Machine-learning estimates, not calculations

Formula & System & Theory & Binding energy (attraction positive) for Na_Hf(+1) + Li_i(+1) → Na_Hf–Li_i(+2) [eV] \\
\hline
polar orthorhombic HfO2 & Na_Hf substitutional defect and an extra Li atom between lattice sites on neighbouring sites & ML-HSE06 & 0.35 \\